Estimates for ideal, clean interfaces

| Crystal | Method | Remark | W_sep [J/m²] |
|---|---|---|---|
| P-3m1 Ti2O(0001) on 4H SiC(10-10) | surrogate r2SCAN+rVV10 | this method failed a lab check: work of separation | 4.81 |
| AgMg(110) on SrO-ended SrTiO3(001) (cubic perovskite structure) | surrogate r2SCAN+rVV10 | this method failed a lab check: a work of adhesion's change between two substrates | 0.79 |
| orthorhombic ScGe(010)/MoSi2-type TaNi2(110) interface | surrogate r2SCAN+rVV10 | - | 3.2 |
| Zr(0001)/IrO2(101) | surrogate r2SCAN+rVV10 | this method has passed no lab check, and failed one on pairs that react | 6.42 |
| cubic AuZn(111)/tetragonal MnGa(001) interface | surrogate r2SCAN+rVV10 | - | 2.99 |
| rhombohedral ScCl3(0001)/cubic PbSe(110) interface | surrogate r2SCAN+rVV10 | - | 0.22 |
| P-3m1 Sc2C(10-10) on Fm-3m Pt(111) | surrogate r2SCAN+rVV10 | - | 4.06 |
| cubic Laves phase PrPt2(100)/tetragonal Mo3B2(100) interface | surrogate r2SCAN+rVV10 | - | 3.95 |